Estimates, from a fitted model

Columns: ML-estimated highest phonon frequency [cm⁻¹]; ML-estimated Debye temperature θ_D [K]
Br2CoO3Bi2 | 575 197
Ti0.94Nb0.06BrO | 641 244
Ca0.84Eu0.16B6 (Pm-3m) | 1299 782
CaMnO2 | 479 548
PrFe3(BO3)4 | 1298 537
Si3B4O12 (I-43d) | 1400 646
HSeCN (Pnma) | 4054 179
Bi3Al5O12 | 905 465
Y2ZnSe4 | 245 239
Gd2Cu4Te3S4 | 318 218
Ca2OsO4 | 712 376
Zn0.8Mg0.2Cr2O4 | 691 588
Sr1.5Ba1.5MoNbO8.5 (R-3m) | 918 349
MgSiSb2 | 356 245
Pb0.35Mo0.65O3 | 964 267
BaF3Rb | 288 245
Mg2ZnAs2 (Cmc21) | 284 334
Cs2LiY0.99Cr0.01Cl6 | 290 205
Ca2MgO4 | 691 582
Nd2OS2 (P2_1/c) | 424 296
Tl0.95Ga0.05 | 104 80.6
CaAuN2 | 1071 280
Na2ZnH4 | 1514 385
Ba3NiO5 | 649 300